Learned estimates of DFT results:

InxGa1−xP (x = 0.5)–InAs1−xPx (x = 0.8125) heterointerface, (110) orientation, at the in-plane lattice constant of InP | ML-HSE06 + SOC (remark: this method failed a lab check) | VBO (In0.5Ga0.5P − InAs0.1875P0.8125): 0.02 eV
InxAl1−xP (x = 0.875)–InxGa1−xAs (x = 0.375) heterointerface, (001) orientation, at the in-plane lattice constant of InP | ML-HSE06 + SOC (remark: this method failed a lab check) | VBO (In0.875Al0.125P − In0.375Ga0.625As): -0.52 eV
GaAs1−xPx (x = 0.1875)–In0.0625Al0.1875Ga0.75As0.8125Sb0.1875 heterointerface, (001) orientation, at the in-plane lattice constant of GaAs | ML-HSE06 + SOC (remark: this method failed a lab check) | VBO (GaAs0.8125P0.1875 − In0.0625Al0.1875Ga0.75As0.8125Sb0.1875): -0.29 eV
GaP–InxAl1−xP (x = 0.1875) heterointerface, (110) orientation, at the in-plane lattice constant of GaSb | ML-HSE06 + SOC (remark: this method failed a lab check) | VBO (GaP − In0.1875Al0.8125P): 0.45 eV
ZnO–InxGa1−xN (x = 0.375) heterointerface, (0001) orientation, at the in-plane lattice constant of AlN | ML-HSE06 + SOC (remark: this method failed a lab check) | VBO (ZnO − In0.375Ga0.625N): -0.33 eV
HgxCd1−xTe (x = 0.5)–HgxMg1−xSe (x = 0.4375) heterointerface, (001) orientation, at the in-plane lattice constant of CdTe | ML-HSE06 + SOC (remark: this method failed a lab check) | VBO (Hg0.5Cd0.5Te − Hg0.4375Mg0.5625Se): 0.70 eV
In0.5625Al0.0625Ga0.375As–AlAs1−xSbx (x = 0.8125) heterointerface, (001) orientation, at the in-plane lattice constant of In0.875Al0.125As | ML-HSE06 + SOC (remark: this method failed a lab check) | VBO (In0.5625Al0.0625Ga0.375As − AlAs0.1875Sb0.8125): -0.07 eV
In0.0625Al0.5Ga0.4375As–Al0.6875Ga0.3125As0.75Sb0.25 heterointerface, (001) orientation, at the in-plane lattice constant of AlAs0.5Sb0.5 | ML-HSE06 + SOC (remark: this method failed a lab check) | VBO (In0.0625Al0.5Ga0.4375As − Al0.6875Ga0.3125As0.75Sb0.25): -0.08 eV
CdTe/Hg0.6875Cd0.125Mg0.1875Te on CdTe(001) | ML-HSE06 + SOC (remark: this method failed a lab check) | VBO (CdTe − Hg0.6875Cd0.125Mg0.1875Te): -0.23 eV
In0.125Ga0.875As0.5625Sb0.4375/In0.75Ga0.25As0.9375P0.0625 on GaAs(001) | ML-HSE06 + SOC (remark: this method failed a lab check) | VBO (In0.125Ga0.875As0.5625Sb0.4375 − In0.75Ga0.25As0.9375P0.0625): 0.41 eV
GaSb–In0.875Ga0.125As0.6875P0.3125 heterointerface, (001) orientation, at the in-plane lattice constant of InP | ML-HSE06 + SOC (remark: this method failed a lab check) | VBO (GaSb − In0.875Ga0.125As0.6875P0.3125): 0.89 eV
In0.25Ga0.75As0.125P0.875–AlP heterointerface, (001) orientation, at the in-plane lattice constant of AlAs0.8125P0.1875 | ML-HSE06 + SOC (remark: this method failed a lab check) | VBO (In0.25Ga0.75As0.125P0.875 − AlP): 0.56 eV
GaAs1−xPx (x = 0.5)–ZnSe1−xTex (x = 0.0625) heterointerface, (001) orientation, at the in-plane lattice constant of GaAs | ML-HSE06 + SOC (remark: this method failed a lab check) | VBO (GaAs0.5P0.5 − ZnSe0.9375Te0.0625): 0.59 eV
Al0.1875In0.8125As0.75P0.25–AlAs1−xPx (x = 0.3125) heterointerface, (001) orientation, at the in-plane lattice constant of GaAs | ML-HSE06 + SOC (remark: this method failed a lab check) | VBO (Al0.1875In0.8125As0.75P0.25 − AlAs0.6875P0.3125): 0.70 eV
InAs–AlxGa1−xAs (x = 0.25) heterointerface, (001) orientation, at the in-plane lattice constant of GaAs | ML-HSE06 + SOC (remark: this method failed a lab check) | VBO (InAs − Al0.25Ga0.75As): 0.49 eV
Ge–GaP1−xSbx (x = 0.3125) heterointerface, (001) orientation, at the in-plane lattice constant of Ge | ML-HSE06 + SOC (remark: this method failed a lab check) | VBO (Ge − GaP0.6875Sb0.3125): 0.37 eV
Si1−xGex (x = 0.40625)–Si1−xPdx (x = 0.03125) heterointerface, (001) orientation, at the in-plane lattice constant of Si0.875Ge0.125 | ML-HSE06 + SOC (remark: this method failed a lab check) | VBO (Si0.59375Ge0.40625 − Si0.96875Pd0.03125): 0.34 eV
InAs1−xPx (x = 0.6875)–Zn0.375Cd0.25Mg0.375Se heterointerface, (001) orientation, at the in-plane lattice constant of AlAs0.25Sb0.75 | ML-HSE06 + SOC (remark: this method failed a lab check) | VBO (InAs0.3125P0.6875 − Zn0.375Cd0.25Mg0.375Se): 0.81 eV
InxGa1−xSb (x = 0.4375)–InxGa1−xSb (x = 0.875) heterointerface, (001) orientation, at the in-plane lattice constant of InP | ML-HSE06 + SOC (remark: this method failed a lab check) | VBO (In0.4375Ga0.5625Sb − In0.875Ga0.125Sb): -0.11 eV
Al0.375Ga0.625N/ZnO on GaN(0001) | ML-HSE06 + SOC (remark: this method failed a lab check) | VBO (Al0.375Ga0.625N − ZnO): -0.34 eV
In0.5Ga0.5As0.9375Sb0.0625–CdxMg1−xS (x = 0.875) heterointerface, (001) orientation, at the in-plane lattice constant of In0.6875Al0.3125As | ML-HSE06 + SOC (remark: this method failed a lab check) | VBO (In0.5Ga0.5As0.9375Sb0.0625 − Cd0.875Mg0.125S): 1.47 eV
Ge0.90625Sn0.09375/InP on GaSb(110) | ML-HSE06 + SOC (remark: this method failed a lab check) | VBO (Ge0.90625Sn0.09375 − InP): 0.95 eV
Hg0.25Zn0.75S0.0625Te0.9375–InxGa1−xSb (x = 0.5) heterointerface, (110) orientation, at the in-plane lattice constant of InP | ML-HSE06 + SOC (remark: this method failed a lab check) | VBO (Hg0.25Zn0.75S0.0625Te0.9375 − In0.5Ga0.5Sb): -0.80 eV
InxGa1−xP (x = 0.3125)–GaAs1−xPx (x = 0.125) heterointerface, (001) orientation, at the in-plane lattice constant of AlP | ML-HSE06 + SOC (remark: this method failed a lab check) | VBO (In0.3125Ga0.6875P − GaAs0.875P0.125): -0.48 eV
In0.5Ga0.5As/In0.75Al0.25As0.5P0.5 on InP(001) | ML-HSE06 + SOC (remark: this method failed a lab check) | VBO (In0.5Ga0.5As − In0.75Al0.25As0.5P0.5): 0.32 eV
AlxGa1−xSb (x = 0.875)–InxAl1−xAs (x = 0.0625) heterointerface, (001) orientation, at the in-plane lattice constant of AlSb | ML-HSE06 + SOC (remark: this method failed a lab check) | VBO (Al0.875Ga0.125Sb − In0.0625Al0.9375As): 0.35 eV
In0.125Al0.875As0.875P0.125–In0.25Al0.75As0.75Sb0.25 heterointerface, (001) orientation, at the in-plane lattice constant of Zn0.375Cd0.625S | ML-HSE06 + SOC (remark: this method failed a lab check) | VBO (In0.125Al0.875As0.875P0.125 − In0.25Al0.75As0.75Sb0.25): -0.65 eV
AlxGa1−xAs (x = 0.875)–Zn0.25Cd0.625Mg0.125S heterointerface, (001) orientation, at the in-plane lattice constant of GaAs | ML-HSE06 + SOC (remark: this method failed a lab check) | VBO (Al0.875Ga0.125As − Zn0.25Cd0.625Mg0.125S): 1.23 eV
In0.4375Ga0.5625As0.3125Sb0.6875–CdSe heterointerface, (001) orientation, at the in-plane lattice constant of Zn0.75Cd0.25Te | ML-HSE06 + SOC (remark: this method failed a lab check) | VBO (In0.4375Ga0.5625As0.3125Sb0.6875 − CdSe): 1.27 eV
Si0.5Ge0.4375Sn0.0625–In0.125Al0.625Ga0.25P heterointerface, (110) orientation, at the in-plane lattice constant of Ge | ML-HSE06 + SOC (remark: this method failed a lab check) | VBO (Si0.5Ge0.4375Sn0.0625 − In0.125Al0.625Ga0.25P): 0.99 eV
AlAs0.625P0.375/ZnS0.5Se0.25Te0.25 on GaAs(110) | ML-HSE06 + SOC (remark: this method failed a lab check) | VBO (AlAs0.625P0.375 − ZnS0.5Se0.25Te0.25): 0.16 eV
MgxCd1−xSe (x = 0.1875)–Cd0.6875Mg0.3125S0.875Se0.125 heterointerface, (001) orientation, at the in-plane lattice constant of Zn0.125Cd0.875Se | ML-HSE06 + SOC (remark: this method failed a lab check) | VBO (Mg0.1875Cd0.8125Se − Cd0.6875Mg0.3125S0.875Se0.125): 0.40 eV